Machine-learning estimates for possibly hypothetical materials:

| formula | space group | system | theory | remark | result |
|---|---|---|---|---|---|
| Sc<sub>2</sub>Sb on CdSe(0001) | - | - | ML-r2SCAN with HSE06 band edges | this method failed a lab check | Schottky barrier Φ<sub>n</sub> -0.59 eV |
| orthorhombic Hf<sub>3</sub>Zn<sub>13</sub>Cu<sub>2</sub>Pd<sub>11</sub> | Imm2 | - | ML-DFT (r2SCAN) | - | plasma energy ħω_p 3.59 eV |
| RhTi gate electrode on a-HfO<sub>2</sub>, with 4.5 O/nm² at the interface | - | - | ML-DFT (r2SCAN) | a learned potential made the glass | W<sub>sep</sub> (unrelaxed) 3.78 J m-2 |
| SiO<sub>2</sub>(100) [P4<sub>3</sub>2<sub>1</sub>2] grown on MoSi<sub>2</sub>(001) [I4/mmm], lattice match 3 | - | - | ML-r2SCAN+rVV10 | this method failed a lab check | W<sub>sep</sub> 2.57 J m-2 |
| (11-26) rhombohedral Hf<sub>3</sub>Ru<sub>4</sub>In surface | R-3m | - | ML-RPBE | - | DFT-RPBE OH adsorption energy -1.30 eV |
| (112) orthorhombic SrLaAgSe<sub>3</sub> surface | Pnma | - | ML-DFT (r2SCAN) | - | surface formation energy 0.56 J m-2 |
| Sc5CuB6O3 | Pmm2, #25 | (110) surface plane | ML-DFT (r2SCAN) | - | surface formation energy 1.83 J m-2 |
| trigonal PbPtTeO<sub>6</sub> | P-31c | - | ML-DFT (r2SCAN) | without LO-TO splitting | ω<sub>max</sub>(Γ) 667 cm-1 |
| (011) triclinic Ni<sub>3</sub>(AsO<sub>4</sub>)<sub>2</sub> surface | P-1 | from the bulk band edges | ML-DFT (r2SCAN) | - | E<sub>vac</sub> − E<sub>VBM</sub> 7.59 eV |
| monoclinic Sc<sub>8</sub>InAl<sub>2</sub> | P2/m | - | ML-DFT (r2SCAN) | - | plasma energy ħω_p 1.59 eV |
| monoclinic CsAgHfTe<sub>3</sub> | P2<sub>1</sub>/m | - | ML-DFT (r2SCAN) | - | B<sub>0</sub> 22.8 GPa |
| amorphous Al<sub>2</sub>O<sub>3</sub>–MgO (51.5 mol% Al<sub>2</sub>O<sub>3</sub>, 48.5 mol% MgO) | - | - | ML-DFT (r2SCAN) | a learned potential made the glass | form. energy -3.04 eV per atom |
| (111) orthorhombic Na<sub>2</sub>LiUSe<sub>4</sub> surface | Fmmm | - | an ML model of the study of adsorption in HSE06 (starting from r2SCAN+rVV10's structures) | - | ΔE_H* (HSE06) 0.02 eV |
| tetragonal Ca<sub>5</sub>Ag<sub>2</sub>O<sub>8</sub> | I4/mmm | - | ML-DFT (r2SCAN) | - | low-frequency dielectric constant 13.6 |
| (113) orthorhombic YNiB<sub>3</sub>O<sub>7</sub> surface | Cmme | from the bulk band edges | ML-hybrid DFT (HSE06) | - | E<sub>vac</sub> − E<sub>VBM</sub> 7.89 eV |
| SrY3MgZn13Pd | Cmcm | - | ML-DFT (r2SCAN) | - | E<sub>form</sub> -0.37 eV per atom |